Properties predicted by machine learning for materials that may not exist

## a-Mg22Ge53Te25 (at.%)
ML-r²SCAN+rVV10 results
remark: a learned potential made the glass
formation energy: -0.18 eV/atom